Machine-learning estimates, not calculations

Task: estimate the ML-predicted HSE06 result for a nearest-neighbor pair of substitutional Ta on the Al sublattice and Ni on the La site in rhombohedral LaAlO3 in R-3c (remark: shallow levels aren't counted).
Answer: ε(+2/+1) above the valence band maximum 0.6 eV

Q: What does ML-predicted HSE06 give for the Na_Al-V_Al complex in wurtzite AlN in P63mc (remark: shallow levels aren't counted)?
A: The transition level above valence band (-4/-5) is 3.68 eV.

Task: estimate the estimated HSE06 result for a complex of C in place of one Si atom and substitutional Se on the O sublattice in α-quartz SiO2 (remark: shallow levels aren't counted).
Answer: thermodynamic charge transition level (+2/+1) from the valence band 1.31 eV

Q: What does ML-predicted HSE06 give for Y at a Ga site next to a vacancy on the N site in wurtzite GaN in P63mc (remark: shallow levels aren't counted)?
A: The +3/+2 thermodynamic level (from VBM) is 0.33 eV.

Task: estimate the ML-estimated HSE06 result for the nearest-neighbour configuration of a single F atom replacing O and one As atom in place of a host Al atom in θ-Al2O3 in C2/m (remark: shallow levels aren't counted).
Answer: ε(+3/+1) above the valence band maximum 2.18 eV

Q: What does ML-estimated HSE06 give for an interstitial Cr atom immediately neighbouring the Ti_Mg substitutional defect in B1 MgO (remark: shallow levels aren't counted)?
A: The ε(+2/+1) referenced to the valence band edge is 4.17 eV.

Q: What does estimated HSE06 give for the C_Si-Nb_Si complex in β-Si3N4 (remark: shallow levels aren't counted)?
A: The energy of the -1/-2 transition above the valence band top is 4.04 eV.

Task: estimate the ML-estimated HSE06 result for substitutional Mg on the Hf sublattice paired with Se at an O site in polar orthorhombic HfO2 in Pca21 (remark: shallow levels aren't counted).
Answer: thermodynamic +2/0 level above the valence band 1.9 eV